# A fitted model's guesses for real and hypothetical materials

## BaSr₃Mg₂W₂O₁₂ (space group I4/m), Cl at the O position, under the most favorable growth conditions for the defect
ML-r2SCAN with HSE06 band edges results
remark: further charges may be stable
ΔHf (EF = E_VBM + Eg/2): 1.10 eV

## B1 MgO(100)/matlockite-type PbBrF(001) heterojunction
ML-r2SCAN+rVV10 with HSE06 band edges results
valence band lineup (film measured from the substrate): 1.49 eV

## AgScSe₂ (space group P3̄m1), Se on the Sc site
ML-HSE results
remark: further charges may be stable
donor level (0/+1) above Ev: 0.29 eV

## rhombohedral perovskite PrAlO₃(011̄2)/cubic HfO₂(111) heterojunction, lattice match 2
ML-r2SCAN+rVV10 with HSE06 band edges results
remark: 4f levels left out
valence band lineup (film measured from the substrate): 0.95 eV